Calculated results with some random noise added

approximate HSE06 run on monoclinic HfO2, Lu substituting for Hf paired with Ti on the Hf site finished: binding energy associated with Lu_Hf(+1) + Ti_Hf(+1) → Lu_Hf–Ti_Hf(+2) = -0.04 eV
approximate HSE06 run on zinc-blende GaAs, nearest-neighbour configuration of Te on the As sublattice and the C-on-As substitution finished: binding energy (positive if they attract) (Fermi level at the valence band's top) = 0.41 eV
approximate HSE06 run on 3C-SiC, Al on Si's site next to O on C's site (remark: Al_Si(0) may not be converged) finished: charge-neutral pair binding energy = 3.59 eV
approximate HSE06 run on HfZrO4 [Pc], substitutional Al on the Zr sublattice paired with W in place of one Hf atom, an ordered alloy finished: transition level for +1/0 relative to the VBM = 3.45 eV
approximate HSE06 run on α-quartz SiO2, Cu interstitial immediately neighbouring C at a site normally held by O finished: binding energy evaluated at mid-gap = 1.99 eV
approximate HSE06 run on wurtzite GaN, B on Ga's site next to a vacancy of Ga (remark: B_Ga–v_Ga can rearrange into a lower defect) finished: binding energy (attraction positive) for B_Ga(0) + v_Ga(-1) → B_Ga–v_Ga(-1) = 0.3 eV